Values estimated by a neural network for known or invented materials (not simulated directly).

## Bi4Sn5Ni5La6O30 (No. 11)
ML-r2SCAN shifted to the HSE06 gap results
birefringence at a wavelength of 589 nm: 0.042

## strontium neptunium nitride (Sr4NpN5) (No. 79)
ML-r2SCAN shifted to the HSE06 gap results
birefringence at a wavelength of 589 nm: 0.151

## RbMn2As4O14 (No. 2)
ML-r2SCAN+U shifted to the HSE06 gap results
birefringence at a wavelength of 589 nm: 0.115

## Ni2As2O7 (No. 15)
ML-r2SCAN shifted to the HSE06 gap results
birefringence at a wavelength of 589 nm: 0.041

## GaTiTaO6 (Pna21)
ML-r2SCAN shifted to the HSE06 gap results
birefringence at a wavelength of 589 nm: 0.101

## C9H16DyLiO9 (P-1)
ML-r2SCAN+rVV10 shifted to the HSE06 gap results
birefringence at a wavelength of 589 nm: 0.068

## cesium rubidium calcium fluoride (CsRbCaF4) (No. 11)
ML-r2SCAN shifted to the HSE06 gap results
birefringence at a wavelength of 589 nm: 0.0094

## TlH3S2 (No. 2)
ML-r2SCAN+rVV10 shifted to the HSE06 gap results
birefringence at a wavelength of 589 nm: 0.26

## KCdCoSbTe4 (Pc)
ML-r2SCAN+rVV10 shifted to the HSE06 gap results
birefringence at a wavelength of 589 nm: 0.89

## MgGaAlSe4 (I-4)
ML-r2SCAN+rVV10 shifted to the HSE06 gap results
birefringence at a wavelength of 589 nm: 0.0198

## BiCuP2Se4N2 (No. 163)
ML-r2SCAN+rVV10 shifted to the HSE06 gap results
birefringence at a wavelength of 589 nm: 0.56

## Sm2Zn2Si4O13 (No. 15)
ML-r2SCAN shifted to the HSE06 gap results
birefringence at a wavelength of 589 nm: 0.026